Q: What does ML-DFT-r2SCAN give for the (102) face of YPd$_2$In$_2$ [No. 11]?
A: The vacuum work function is 3.96 eV.

Task: estimate the ML-r2SCAN with HSE06 band edges result for the Zr$_2$Si/AlGaN$_2$(0001) interface (remark: this method failed a lab check).
Answer: φ$_{Bn}$ 0.76 eV

Task: estimate the ML-DFT-r2SCAN result for amorphous Si$_{20}$As$_{11}$Te$_{69}$ (remark: a learned potential made the glass).
Answer: total dielectric constant (electronic + ionic) 16.2

Task: estimate the ML-DFT-r2SCAN result for the (20$\bar{2}$5) face of SrHg$_3$Ti$_4$O$_{12}$ [No. 146].
Answer: surface formation energy 1.01 J/m²

Task: estimate the ML-DFT-r2SCAN result for amorphous SiO2/HfO2 with an oxide layer of 50% U and 50% Zr (remark: a learned potential made the glass; this method failed a lab check; the HfO2 is largely crystalline).
Answer: ΔV$_{th}$ -0.174 V

Task: estimate the ML model of the study of adsorption in HSE06+D4 (starting from r2SCAN+rVV10's structures) result for the (010) face of Au$_2$HgSiTe$_3$S [No. 8].
Answer: adsorption energy ΔE_O calculated with HSE06+D4 0.73 eV

Task: estimate the ML-r2SCAN+rVV10 result for the (112) surface of CsSrSbAu2 [P-4m2].
Answer: surface formation energy 0.48 J/m²

Q: What does ML-DFT-r2SCAN give for Cs$_2$LiNbS$_4$ [No. 70]?
A: The r2SCAN electronic dielectric constant is 3.49.

Q: What does ML-DFT-r2SCAN give for ordered Sr$_{0.5}$Ca$_{0.5}$Tl$_4$Te$_{1.5}$Se$_{1.5}$ [No. 140]?
A: The estimated band-gap energy is 0.43 eV.

Task: estimate the ML-DD-RSH-CAM result for O vacancy in Ba7Hf(BO3)6 [R-3] (remark: further charges may be stable).
Answer: transition level ε(1+/0) measured from the VBM 4.88 eV

Q: What does ML-DFT-r2SCAN give for the (012) face of Ca$_3$MgSe$_4$ [No. 47]?
A: The E$_{vac}$ − E$_{VBM}$ is 5.09 eV.

Q: What does ML-r2SCAN+rVV10 give for MgCr$_2$F$_{12}$ [No. 2]?
A: The ΔH$_f$ is -2.74 eV/atom.